All values below are estimates from a machine-learned model of what the named method would give, not calculations or measurements. Some random noise has been added.

Within estimated HSE06, the binding energy (positive if they attract) (between neutral defects) for an aluminum–sulfur defect pair (Al$_{Si}$–S$_{i}$) in diamond cubic silicon (Fd$\bar{3}$m, no. 227) comes to 0.69 eV.
For the Ge_Si substitutional defect at the Si (111) face beneath a layer of Sn (remark: an idealized interface), the estimated r²SCAN segregation energy (dopant energy at the best interface site minus that inside the semiconductor) is 0.18 eV.
This section concerns Co at an interstitial site at the interface of HfSn on SiGe (110) (remark: an idealized interface), whose segregation energy per atom (most stable interface position minus a position inside the semiconductor) in estimated r²SCAN is -3.1 eV.
The predicted binding energy (positive if they attract) (between neutral defects) for N on O's site next to Zr on Al's site in rhombohedral LaAlO3 (R-3c), using estimated HSE06, is 3.62 eV.
What does estimated HSE06 give for the overall cluster binding energy (all species neutral, positive when more stable than the fully separated parts) of a vacancy whose nearest neighbours include one As and one Be in diamond-cubic Ge (Fd-3m)? 2.15 eV.
[estimated r²SCAN] The impurity-modified work of separation for Co (0001) on Ta3N5 (011) with 14.3 atoms of B per square nanometre between them (remark: not checked against measurements) is 2.1 J/m^2.
Next is a pair made of a substitutional phosphorus impurity and a lithium interstitial defect in diamond-cubic Ge (Fd-3m, #227), where estimated HSE06 puts the binding energy (positive if they attract) (between neutral defects) at 0.16 eV.
Applied to the Sc vacancy adjacent to a Br-for-O substitution in C-type scandium oxide, estimated HSE06 gives the binding energy of the complex (energy cost of separating the pair) for neutral pair from neutral constituents as 6.4 eV.
With the estimated HSE06 functional, the binding energy (energy released on pairing) for neutral pair from neutral constituents for the (Nᵢ + Niᵢ) complex in ZrSiO₄ (I4₁/amd, No. 141) works out to about 5.2 eV.
Within the estimated r²SCAN approximation, the bulk-to-interface transfer energy (dopant energy at the best interface site minus that in the semiconductor) for a single Zn atom replacing Si in the interfacial region of TaB2/SiGe (110) (remark: an idealized interface) takes the value -0.84 eV.
The estimated r²SCAN result for the solute segregation energy (energy with the dopant at its preferred interface site less that with it in the semiconductor) of an interstitial Cr atom at the boundary between Si (110) and a film of NiSi2 (fluorite type) (remark: an idealized interface) is about -2.24 eV.
The estimated r²SCAN interfacial dopant segregation energy for substitutional C at the Si (110) face beneath a layer of Pd (fcc) (remark: an idealized interface) is -1.2 eV.
The value we adopt for the estimated HSE06 binding energy E_b for neutral pair from neutral constituents (positive if bound) of a B–H defect pair (B(In)–H(O)) in cubic diindium trioxide is 0.68 eV.
For the binding energy (positive if they attract) (between neutral defects) for a nearest-neighbor Pt_Ti–Cr_i pair in anatase TiO2 (I41/amd, #141), the estimated HSE06 value is about 2.98 eV.
Question: For a substitutional hafnium impurity next to a tungsten interstitial (Hf(Ge)–W(i)) in diamond-cubic germanium (Fd-3m, No. 227), what is the E_bind for neutral pair from neutral constituents (positive = bound) in estimated HSE06? Answer: about 1.6 eV.
Question: For Pt (111) deposited over Si at an areal density of 1.9 nm^-2 on PtCoO2 (01-12) (remark: this method has passed no lab check, and failed one on pairs that react), what is the work of separation in estimated r2SCAN+rVV10? Answer: 2.35 J/m^2.
We consider a vacant site bordered by one S and one Se in substitutional positions in diamond-cubic Ge (Fd-3m) (remark: all defects neutral), for which the estimated HSE06 cumulative binding energy is 4.51 eV.
Note that the estimated HSE06 binding energy for neutral pair from neutral constituents (positive means attraction) for oxygen incorporated on the arsenic sublattice complexed with antimony incorporated on the arsenic sublattice in zinc-blende GaAs (F-43m) is 0.5 eV.
